Surrogate-model predictions

* cubic ErSb(100)/NaCl-type ThSe(100) interface: estimated r2SCAN+rVV10 work of separation 1.39 J/m^2
* hexagonal LaGa2(10-12)/hexagonal NbN(10-10) interface: estimated r2SCAN+rVV10 work of separation 1.87 J/m^2
* P63/mmc Os(0001) on I4122 CdAs2(110): estimated r2SCAN+rVV10 (remark: this method failed a lab check: work of separation) work of separation 2.08 J/m^2
* P213 PdGa(100) on R3m Ga3PO7(11-20): estimated r2SCAN+rVV10 (remark: this method failed a lab check: work of separation) work of separation 1.87 J/m^2
* rhombohedral Bi(01-15)/tetragonal NiF2(100) interface: estimated r2SCAN+rVV10 (remark: this method failed a lab check: work of separation) work of separation 0.36 J/m^2
* L21 Co2FeGa(100)/NaCl-type TbN(100) interface: estimated r2SCAN+rVV10 (remark: this method failed a lab check: work of separation) work of separation 2.74 J/m^2
* cubic ZrB12(111)/B2 ThTe(111) interface: estimated r2SCAN+rVV10 work of separation 4.08 J/m^2
* molybdenum disilicide-type MoSi2(101)/Ni(111) interface: estimated r2SCAN+rVV10 (remark: this method has passed no lab check, and failed one on pairs that react) work of separation 4.47 J/m^2
* Pm-3n Mo3Ga(100) on Pm-3m BaNbO3(111): estimated r2SCAN+rVV10 work of separation 3.35 J/m^2
* Ru(0001) on GaPO4(01−12) (berlinite structure): estimated r2SCAN+rVV10 (remark: this method failed a lab check: a work of adhesion's change between two substrates) work of separation 1.3 J/m^2
* P4/mmm BaNb7O9(001) on Cmcm TaB(010): estimated r2SCAN+rVV10 work of separation 2.26 J/m^2
* Im-3m Na(100) on I41/amd ThCl4(001): estimated r2SCAN+rVV10 (remark: this method failed a lab check: work of separation) work of separation 0.54 J/m^2